Estimated by a model fitted to DFT

surrogate r²SCAN+rVV10 predicts that YGe (111) [Cmcm] grown on SrZrN₂ (101̄4) [R3̄m] (remark: this method failed a lab check: work of separation) has a work of separation of 1.15 J/m².
surrogate r²SCAN+rVV10 gives In (101) [I4/mmm] grown on Ba₂ZnAs₂ (110) [Ibam] (remark: this method failed a lab check: work of separation) a work of separation of 0.83 J/m².